orthorhombic Fe₅Ir (Cmmm); ML-DFT (PBEsol); intrinsic resistivity at 300 K 13 μΩ cm
monoclinic Ti₅VC₄ (C2/m); ML-r2SCAN meta-GGA; intrinsic resistivity at 300 K 83 μΩ cm
hexagonal LuU₃Al₄Ge₃Si (P-6m2); ML-r2SCAN meta-GGA; intrinsic resistivity at 300 K 73 μΩ cm
rhombohedral Hf₂TaMn₂Ga (R-3m); ML-DFT (PBEsol); intrinsic resistivity at 300 K 73 μΩ cm
tetragonal CaNi₂As₂ (I4/mmm); ML-r2SCAN meta-GGA; intrinsic resistivity at 300 K 25 μΩ cm
trigonal Sc₂Zn₃Cr₃Ni₆ (P3m1); ML-r2SCAN meta-GGA; intrinsic resistivity at 300 K 87 μΩ cm
trigonal Ba₆AlIn₂Ga₂Ni₃ (P31m); ML-r2SCAN meta-GGA; intrinsic resistivity at 300 K 104 μΩ cm
hexagonal Pd₂Ge (P-62m); ML-r2SCAN meta-GGA; intrinsic resistivity at 300 K 16 μΩ cm
tetragonal Zr₆Ga₅Ni (I4/m); ML-r2SCAN meta-GGA; intrinsic resistivity at 300 K 94 μΩ cm
hexagonal Zr₆GeP₂ (P-62m); ML-r2SCAN meta-GGA; intrinsic resistivity at 300 K 46 μΩ cm
Co2NiGe (I4/mmm); ML-r2SCAN meta-GGA; intrinsic resistivity at 300 K 10 μΩ cm
monoclinic MoP₂ (C2/m); ML-r2SCAN meta-GGA; intrinsic resistivity at 300 K 46 μΩ cm